ML-r2SCAN+rVV10 predicts that Ag₃BiI₆ in P2₁/c, #14 has a shear modulus G of 8 GPa.
ML-r2SCAN+rVV10 gives Sc₄Bi₂RuAu₂O₁₅ in Pm, #6 a shear modulus G of 62 GPa.
ML-PBEsol gives Cr2SiSnS2 in R3m a shear modulus G of 36 GPa.
ML-r2SCAN gives LiTl₂CrF₆ in P2₁, #4 a shear modulus G of 18 GPa.
ML-r2SCAN predicts that CoTiSbO₆ in P312, #149 has a shear modulus G of 120 GPa.
ML-PBEsol gives Y4BiN3 in P63/mmc a shear modulus G of 74 GPa.
ML-r2SCAN predicts that CsMg₆B₄PbI₂₇ in P6₁, #169 has a shear modulus G of 4.4 GPa.
ML-r2SCAN+rVV10 gives BiHgSe₂ in P3m1, #156 a shear modulus G of 9 GPa.